Cd6In2Ag3SbSe12 (I-42m), T = 300 K by ML-r²SCAN → lattice thermal conductivity κ_pure of isotopically pure material 0.7 W/(m K)
PrBiOS2 (P4/nmm), at 300 K by ML-r2SCAN+rVV10 → lattice thermal conductivity κ_pure of isotopically pure material 4 W/(m K)
K2Zn3Ge3O4N4 (P-4), temperature: 300 by ML-r²SCAN → κ_L (avg., isotopically pure, 300 K, r2SCAN-BTE) 6 W/(m K)
CdBeSTe (R3m), temperature: 300 by ML-r²SCAN → κ_L (avg., isotopically pure, 300 K, r2SCAN-BTE) 10 W/(m K)
BeSnP2 (I-42d) by ML-r²SCAN → κ_L (avg., isotopically pure, 300 K, r2SCAN-BTE) 40 W/(m K)
LiAl6InAg2S12 (P21) by ML-r²SCAN → κ_L (avg., isotopically pure, 300 K, r2SCAN-BTE) 1.6 W/(m K)
Y3O3N (R-3m), temperature: 300 by ML-r²SCAN → κ_L (avg., isotopically pure, 300 K, r2SCAN-BTE) 11 W/(m K)
TiAgIn (F-43m), T = 300 K by ML-r²SCAN → lattice thermal conductivity κ_pure of isotopically pure material 9 W/(m K)
Ni3B2O6 (C2/c), temperature: 300 by ML-r²SCAN → κ_L (avg., isotopically pure, 300 K, r2SCAN-BTE) 10 W/(m K)
La7Mg2CuPb3S16 (P-1), T = 300 K by ML-r2SCAN+rVV10 → lattice thermal conductivity κ_pure of isotopically pure material 0.8 W/(m K)
K4TlPb2BiO6 (P21), temperature: 300 by ML-r²SCAN → κ_L (avg., isotopically pure, 300 K, r2SCAN-BTE) 0.8 W/(m K)
Ag4Mo5O17 (P-1) by ML-r²SCAN → κ_L (avg., isotopically pure, 300 K, r2SCAN-BTE) 0.8 W/(m K)
Lu3CuO6 (P-1), temperature: 300 by ML-r²SCAN → κ_L (avg., isotopically pure, 300 K, r2SCAN-BTE) 7 W/(m K)
Cs2CoO2 (Ibam), T = 300 K by ML-r2SCAN+rVV10 → lattice thermal conductivity κ_pure of isotopically pure material 1.1 W/(m K)
Zr3Te3N2 (Cmcm), T = 300 K by ML-r²SCAN → lattice thermal conductivity κ_pure of isotopically pure material 6 W/(m K)
RuBe2H6 (R-3), temperature: 300 by ML-r²SCAN → κ_L (avg., isotopically pure, 300 K, r2SCAN-BTE) 8 W/(m K)
Ag11V4O16 (P-1), T = 300 K by ML-r²SCAN → lattice thermal conductivity κ_pure of isotopically pure material 0.7 W/(m K)
LaSb3O6 (P21/c), temperature: 300 by ML-r²SCAN → κ_L (avg., isotopically pure, 300 K, r2SCAN-BTE) 1.4 W/(m K)
InAsO4 (P2/c) by ML-r²SCAN → κ_L (avg., isotopically pure, 300 K, r2SCAN-BTE) 11 W/(m K)
Pb2Cu(BO3)2 (P21/c), T = 300 K by ML-r²SCAN → lattice thermal conductivity κ_pure of isotopically pure material 1.4 W/(m K)
Mg3BiN (Pm-3m), temperature: 300 by ML-r2SCAN+rVV10 → κ_L (avg., isotopically pure, 300 K, r2SCAN-BTE) 7 W/(m K)
TlAgCd2Se4 (I-42m) by ML-r²SCAN → κ_L (avg., isotopically pure, 300 K, r2SCAN-BTE) 1.5 W/(m K)
La7Zr7Sb7SeO45 (C2/m), T = 300 K by ML-r²SCAN → lattice thermal conductivity κ_pure of isotopically pure material 4 W/(m K)
HgCrSeO6 (Cc), at 300 K by ML-r²SCAN → lattice thermal conductivity κ_pure of isotopically pure material 3 W/(m K)
KYO2 (R-3m), temperature: 300 by ML-r²SCAN → κ_L (avg., isotopically pure, 300 K, r2SCAN-BTE) 9 W/(m K)
SrCaZn2Se4 (P-4n2), at 300 K by ML-r2SCAN+rVV10 → lattice thermal conductivity κ_pure of isotopically pure material 1.6 W/(m K)
Mg2VO6 (C2), T = 300 K by ML-r2SCAN+U → lattice thermal conductivity κ_pure of isotopically pure material 4 W/(m K)
Na2Si2P5WAu (P-3) by ML-r²SCAN → κ_L (avg., isotopically pure, 300 K, r2SCAN-BTE) 2.3 W/(m K)
BeAl2GeN4 (I-4), temperature: 300 by ML-r²SCAN → κ_L (avg., isotopically pure, 300 K, r2SCAN-BTE) 100 W/(m K)
MoP2S2 (P3m1), temperature: 300 by ML-r2SCAN+rVV10 → κ_L (avg., isotopically pure, 300 K, r2SCAN-BTE) 59 W/(m K)
Ga2Se5O13 (P-1), T = 300 K by ML-r2SCAN+rVV10 → lattice thermal conductivity κ_pure of isotopically pure material 2.3 W/(m K)
InHfVO6 (P-31c), T = 300 K by ML-r²SCAN → lattice thermal conductivity κ_pure of isotopically pure material 4 W/(m K)